Estimates from a network trained on simulations for known or invented materials (not simulated directly):

[ML-r2SCAN+rVV10] La2 Sc1 Te6 Y1 (P21/c), T = 300 K: kL (no isotope scattering) = 1.01 W/mK
[ML-r2SCAN+rVV10] I2 Zn1 (I41/acd): isotropic average of the lattice thermal conductivity tensor at 300 K without isotopic disorder (phonon Boltzmann equation, r2SCAN meta-GGA) = 0.48 W/mK
[ML-r2SCAN+U] K1 O8 Tc4 (C2/m), T = 300 K: kL (no isotope scattering) = 8.3 W/mK
[ML-r2SCAN+rVV10] ZnHgSe2 (Cm), at 300 K: kL (no isotope scattering) = 0.86 W/mK
[ML-r2SCAN meta-GGA] Cu2 Hg1 O4 (P21/c), temperature: 300: isotropic average of the lattice thermal conductivity tensor at 300 K without isotopic disorder (phonon Boltzmann equation, r2SCAN meta-GGA) = 4.7 W/mK
[ML-r2SCAN meta-GGA] ZnTlAlO4 (Cmcm): isotropic average of the lattice thermal conductivity tensor at 300 K without isotopic disorder (phonon Boltzmann equation, r2SCAN meta-GGA) = 8.4 W/mK
[ML-r2SCAN meta-GGA] S2 Sc2 Te1 (Immm): isotropic average of the lattice thermal conductivity tensor at 300 K without isotopic disorder (phonon Boltzmann equation, r2SCAN meta-GGA) = 6.3 W/mK
[ML-r2SCAN+U] Fe8 Mg1 O16 Zn3 (P-4m2), T = 300 K: kL (no isotope scattering) = 17.9 W/mK
[ML-r2SCAN meta-GGA] Ba3 P4 Sc2 (Pnma), temperature: 300: isotropic average of the lattice thermal conductivity tensor at 300 K without isotopic disorder (phonon Boltzmann equation, r2SCAN meta-GGA) = 1.53 W/mK
[ML-r2SCAN meta-GGA] Au1 O18 Tm7 Y4 (I212121), T = 300 K: kL (no isotope scattering) = 6.6 W/mK
[ML-r2SCAN meta-GGA] Ag1 F6 In1 Mg1 (P42nm), T = 300 K: kL (no isotope scattering) = 1.91 W/mK
[ML-r2SCAN meta-GGA] Ba2 O6 Sb1 Tl1 (Fm-3m), T = 300 K: kL (no isotope scattering) = 2.79 W/mK
[ML-r2SCAN meta-GGA] GeTaN3 (Pnma), temperature: 300: isotropic average of the lattice thermal conductivity tensor at 300 K without isotopic disorder (phonon Boltzmann equation, r2SCAN meta-GGA) = 18.4 W/mK
[ML-r2SCAN meta-GGA] Si(TeO3)2 (P-1): isotropic average of the lattice thermal conductivity tensor at 300 K without isotopic disorder (phonon Boltzmann equation, r2SCAN meta-GGA) = 5.9 W/mK
[ML-r2SCAN meta-GGA] Mg2 N2 Sr1 (P-3m1): isotropic average of the lattice thermal conductivity tensor at 300 K without isotopic disorder (phonon Boltzmann equation, r2SCAN meta-GGA) = 11.1 W/mK
[ML-r2SCAN meta-GGA] Ga1 Nb1 O3 (P21/c): isotropic average of the lattice thermal conductivity tensor at 300 K without isotopic disorder (phonon Boltzmann equation, r2SCAN meta-GGA) = 2.88 W/mK